Formula & Symmetry & Method & CBM effective mass [m₀] \\
\hline
NbTaLi$_2$O$_4$ & P$\bar{6}$m2 & ML-DFT (r2SCAN) & 2.21 \\
Ni$_6$CdZnO$_8$ & R3m & ML-DFT (r2SCAN) & 0.31 \\
Lu$_5$N$_3$Cl$_2$O$_{20}$ & R3c & ML-DFT (r2SCAN) & 10.1 \\
ScKr2F7 & P4mm, #99 & ML-DFT (r2SCAN) & 1.55 \\
C$_5$H$_4$Cl$_2$N$_2$O & Pna2$_1$ & ML-r2SCAN+rVV10 & 5.5 \\
GaCsSe$_2$ & I2$_1$3 & ML-r2SCAN+rVV10 & 0.44 \\
Ge$_2$H$_2$C$_5$N$_5$O$_4$ & Cmce & ML-r2SCAN+rVV10 & 7.0 \\
PbTlPS$_4$ & Pnma & ML-r2SCAN+rVV10 & 0.62 \\
Sn$_2$Sr$_2$SbF$_{15}$ & Fm$\bar{3}$m & ML-HSE06 with spin-orbit coupling where it matters, over all directions & 1.15 \\
CuSnP$_2$O$_8$ & P2$_1$/m & ML-r2SCAN+U & 15.4 \\
Ta$_3$SCl$_7$ & P$\bar{1}$ & ML-r2SCAN+rVV10 & 4.6 \\
CdH$_2$P$_2$O$_7$ & C2/c & ML-DFT (r2SCAN) & 0.50 \\
YSrPO & P3m1 & ML-DFT (r2SCAN) & 0.55 \\
SnGe$_2$Si & I$\bar{4}$2d & ML-DFT (r2SCAN) & 0.170 \\
Au$_2$O$_7$Se$_2$ & Pba2 & ML-r2SCAN+rVV10 & 1.20 \\
Y$_{14}$BAu$_2$I$_3$Cl$_{24}$ & P2$_1$/c & ML-r2SCAN+rVV10 & 2.8 \\
CuEuTeF & Pmm2 & ML-DFT (r2SCAN) & 0.44 \\
Ti$_2$ScCs$_6$F$_{17}$ & P2$_1$/m & ML-DFT (r2SCAN) & 48 \\
BaHI3O9 & P21/c & ML-DFT (r2SCAN) & 2.15 \\
CaSrSi$_2$F$_{12}$ & R$\bar{3}$ & ML-DFT (r2SCAN) & 0.59 \\
La$_4$N$_2$O$_2$Se & P$\bar{1}$ & ML-DFT (r2SCAN) & 1.15 \\
Be(H2PO2)2 & P41212 & ML-r2SCAN+rVV10 & 2.28 \\
GaSiTe$_3$ & P$\bar{3}$1m & ML-r2SCAN+rVV10 & 0.255 \\
Nb$_2$BiO$_7$ & P$\bar{1}$ & ML-r2SCAN+rVV10 & 1.45 \\